Surrogate-model predictions

## LaAlO$_{3}$(11$\bar{2}$0)–Cu$_{3}$Au(111) interface
ML-estimated r2SCAN+rVV10 results
remark: this method failed a lab check: a work of adhesion's change between two substrates
ideal work of separation (W$_{sep}$): 1.06 J m-2

## ScAl$_{3}$(110)/MgI$_{2}$(0001) interface
ML-estimated r2SCAN+rVV10 results
remark: this method failed a lab check: work of separation
separation work: 0.28 J m-2

## LaSF(001)/rhombohedral InSe(0001) interface
ML-estimated r2SCAN+rVV10 results
separation work: 0.23 J m-2

## P63/mmc Os(0001) on Imm2 SrSi6N8(010)
ML-estimated r2SCAN+rVV10 results
remark: this method failed a lab check: work of separation
separation work: 3.2 J m-2

## Ti$_{3}$Se$_{4}$(10$\bar{1}$0)/SiS$_{2}$(100) interface
ML-estimated r2SCAN+rVV10 results
remark: this method failed a lab check: work of separation
separation work: 0.57 J m-2

## LiI(100)/RbBr(100) interface
ML-estimated r2SCAN+rVV10 results
separation work: 0.2 J m-2

## P63/mmc Ho(0001) on I4/mmm Sr4As2O(001)
ML-estimated r2SCAN+rVV10 results
remark: this method failed a lab check: work of separation
separation work: 1.11 J m-2

## CaTi$_{2}$O$_{4}$(010)/Li(110) interface
ML-estimated r2SCAN+rVV10 results
separation work: 1.74 J m-2